These calculated values have been blurred a little, so none is exact.

Next is the yttrium–vacancy pair moving on the gallium sublattice in β-gallium sesquioxide (charge state -3) (remark: r2SCAN's barrier changed by +0.34 eV from the smaller supercell to the larger, so it may not be converged in the cell's size; In r2SCAN a form with the empty site further from the guest, or the host further rearranged, lies up to 0.2 eV below the lowest compact form), where approximate r2SCAN puts the activation barrier for 3D migration (upper bound) at 2.84 eV.
In the approximate r2SCAN description of F_i migration in wurtzite zinc monoxide (charge state -1), the activation barrier for 3D migration (upper bound) is 1.16 eV.
The activation barrier for 3D migration (upper bound) obtained with approximate r2SCAN for Cr_i migration in wurtzite aluminium nitride (charge state 0) (remark: At the highest saddle the closed shell isn't the lowest electronic state; If the spin changes on the way, to 4 unpaired electrons, the barrier in r2SCAN could be as low as 1.31 eV; If the spin changes on the way, to 4 unpaired electrons, the barrier in HSE06 could be as low as 1.23 eV; If the spin changes on the way, to 2 unpaired electrons, the barrier in r2SCAN in the smaller cell could be as low as 1.58 eV) is 3.74 eV.
With exchange and correlation described by approximate r2SCAN, the upper-bound migration energy Em parallel to the (2 0 -1) plane for Fe_i migration in β-gallium sesquioxide (charge state +2, unpaired electrons: 4) is 1.04 eV.
When H_i migration in β-gallium sesquioxide (charge state +1) is treated with approximate r2SCAN, the activation barrier for 3D migration (upper bound) is about 1.19 eV.
Approximate r2SCAN predicts the upper-bound migration energy Em parallel to the (0 0 1) plane for Mg migration by the interstitial mechanism in InGaZnO4 (P2/m, ordered crystalline, charge +2) to be 1.74 eV.
Within approximate r2SCAN, the activation barrier for 3D migration (upper bound) for Ge_i migration in α-quartz silicon(IV) oxide (charge state 0) (remark: r2SCAN's barrier changed by +0.38 eV from the smaller supercell to the larger, so it may not be converged in the cell's size; The lowest form's or the saddle's largest moves, in the smaller cell and then in HSE06, add up to over 0.8 Å, so HSE06's value is less sure) comes to 1.7 eV.
With approximate r2SCAN, the activation barrier for 3D migration (upper bound) for Cl migration by the interstitial mechanism in TiO2 (I41/amd, anatase, charge -1) is about 0.41 eV.
The value we adopt for the approximate r2SCAN activation barrier for 3D migration (upper bound) of Ge_i migration in tetragonal tin(II) oxide (charge state +2) is about 1.01 eV.
The approximate r2SCAN data give the activation barrier for 3D migration (upper bound) for Mn_i migration in ordered ferroelectric hafnium zirconate (charge state +3, unpaired electrons: 4) as 2.85 eV.
